Learned estimates of DFT results for known or invented materials (not simulated directly):

According to ML-r2SCAN+rVV10, the GeSb₂Se₄ bilayer (remark: this method failed a lab check) has a separation energy per unit area of 0.32 J m-2.

At the ML-r2SCAN+rVV10 level, bilayer VPtTe4 (remark: this method failed a lab check) shows a separation energy per unit area of 0.39 J m-2.

At the ML-r2SCAN+rVV10 level, the NaNH₃Br bilayer (remark: this method failed a lab check) shows a separation energy per unit area of 0.31 J m-2.

According to ML-r2SCAN+rVV10, the BaPSe₃ bilayer (remark: this method failed a lab check) has a separation energy per unit area of 0.25 J m-2.

According to ML-r2SCAN+rVV10, the SiP₂S₆ bilayer (remark: this method failed a lab check) has a separation energy per unit area of 0.26 J m-2.

At the ML-r2SCAN+rVV10 level, the InOTe₃ bilayer (remark: this method failed a lab check) shows a separation energy per unit area of 0.34 J m-2.

According to ML-r2SCAN+rVV10, the Cr₃Te₄ bilayer (remark: this method failed a lab check) has a separation energy per unit area of 0.39 J m-2.

According to ML-r2SCAN+rVV10, bilayer PbSe2 (remark: this method failed a lab check) has a separation energy per unit area of 0.34 J m-2.

At the ML-r2SCAN+rVV10 level, the Ti₂PSe₂ bilayer (remark: this method failed a lab check) shows a separation energy per unit area of 0.37 J m-2.

At the ML-r2SCAN+rVV10 level, the TiNiTe₃ bilayer (remark: this method failed a lab check) shows a separation energy per unit area of 0.36 J m-2.

At the ML-r2SCAN+rVV10 level, the MnSe₂ bilayer (remark: this method failed a lab check) shows a separation energy per unit area of 0.32 J m-2.

According to ML-r2SCAN+rVV10, the NbPtTe₅ bilayer (remark: this method failed a lab check) has a separation energy per unit area of 0.35 J m-2.

At the ML-r2SCAN+rVV10 level, the ReTeS bilayer (remark: this method failed a lab check) shows a separation energy per unit area of 0.33 J m-2.

At the ML-r2SCAN+rVV10 level, bilayer VRuS4 (remark: this method failed a lab check) shows a separation energy per unit area of 0.38 J m-2.

At the ML-r2SCAN+rVV10 level, the NbMnTe₂ bilayer (remark: this method failed a lab check) shows a separation energy per unit area of 0.36 J m-2.

At the ML-r2SCAN+rVV10 level, the As₂S₂Se bilayer (remark: this method failed a lab check) shows a separation energy per unit area of 0.30 J m-2.

According to ML-r2SCAN+rVV10, the BaHfTe₃ bilayer (remark: this method failed a lab check) has a separation energy per unit area of 0.30 J m-2.

At the ML-r2SCAN+rVV10 level, bilayer ZrSbBr (group 59) (remark: this method failed a lab check) shows a separation energy per unit area of 0.28 J m-2.

According to ML-r2SCAN+rVV10, bilayer CdAsTe3 (remark: this method failed a lab check) has a separation energy per unit area of 0.31 J m-2.

At the ML-r2SCAN+rVV10 level, bilayer HfS2 (remark: this method failed a lab check) shows a separation energy per unit area of 0.27 J m-2.

According to ML-r2SCAN+rVV10, the MnAs₂Te₄ bilayer (remark: this method failed a lab check) has a separation energy per unit area of 0.33 J m-2.

According to ML-r2SCAN+rVV10, the TiSe₂ bilayer (remark: this method failed a lab check) has a separation energy per unit area of 0.33 J m-2.

At the ML-r2SCAN+rVV10 level, bilayer KC2H3O3 (remark: this method failed a lab check) shows a separation energy per unit area of 0.22 J m-2.

At the ML-r2SCAN+rVV10 level, the MnAgP₂S₆ bilayer (remark: this method failed a lab check) shows a separation energy per unit area of 0.25 J m-2.

At the ML-r2SCAN+rVV10 level, bilayer CsHg5Cl11 (remark: this method failed a lab check) shows a separation energy per unit area of 0.38 J m-2.

According to ML-r2SCAN+rVV10, the SnSi₂S₄ bilayer (remark: this method failed a lab check) has a separation energy per unit area of 0.28 J m-2.

At the ML-r2SCAN+rVV10 level, the TaIrTe₄ bilayer (remark: this method failed a lab check) shows a separation energy per unit area of 0.35 J m-2.

According to ML-r2SCAN+rVV10, the InTe bilayer (remark: this method failed a lab check) has a separation energy per unit area of 0.23 J m-2.

At the ML-r2SCAN+rVV10 level, the TlSiTe₃ bilayer (remark: this method failed a lab check) shows a separation energy per unit area of 0.31 J m-2.

According to ML-r2SCAN+rVV10, the BrP bilayer (remark: this method failed a lab check) has a separation energy per unit area of 0.22 J m-2.

According to ML-r2SCAN+rVV10, bilayer SiSb2Te4 (remark: this method failed a lab check) has a separation energy per unit area of 0.33 J m-2.

According to ML-r2SCAN+rVV10, the LaS₃ bilayer (remark: this method failed a lab check) has a separation energy per unit area of 0.30 J m-2.